Values estimated by a neural network for known or invented materials (not simulated directly)

With ML-r²SCAN with HSE06 band edges, we obtain for Mg on Cu's site in Cu2TiSe3 in C2/m (in the growth that favours it most) (remark: further charges may be stable) a defect formation energy at mid-gap of 0.90 eV.

With ML-r²SCAN+rVV10 with HSE06 band edges, we obtain for the Mg_Al defect in ordered AgAlTe1.5S0.5 in C2 (at the chemical potential limit most favorable to the defect) (remark: further charges may be stable) a defect formation energy at mid-gap of 0.48 eV.

Calculations on the Ge_N defect in CN2Sr in R-3m (at the chemical potential limit most favorable to the defect) with ML-r²SCAN with HSE06 band edges (remark: further charges may be stable) yield a defect formation energy at mid-gap of 4.08 eV.

With ML-r²SCAN+rVV10 with HSE06 band edges, we obtain for the O_As defect in As4Ba2Sr3 in P21/c (at the chemical potential limit most favorable to the defect) (remark: further charges may be stable) a defect formation energy at mid-gap of 1.55 eV.

With ML-r²SCAN+rVV10 with HSE06 band edges, we obtain for the V_Mg defect in GeIn4Mg3S6Se5 in I-4 (at the chemical potential limit most favorable to the defect) (remark: further charges may be stable) a defect formation energy at mid-gap of 1.76 eV.

With ML-r²SCAN with HSE06 band edges, we obtain for the B_Mo defect in BMoO3 in R-3c (at the chemical potential limit most favorable to the defect) (remark: further charges may be stable) a defect formation energy at mid-gap of 2.79 eV.

Calculations on the Re_W defect in O19Sr7W4 in C2/m with an ML model of the study of a defect (r²SCAN, against HSE06's band edges, with one trapped carrier's self-interaction removed) (remark: further charges may be stable) yield an energy of formation of the defect with the Fermi energy at the gap centre, in the growth limit that favours it of -0.46 eV.

With ML-r²SCAN with HSE06 band edges, we obtain for the N_O defect in Al4O15Sr6Y2 in C2 (at the chemical potential limit most favorable to the defect) (remark: further charges may be stable) a defect formation energy at mid-gap of 1.63 eV.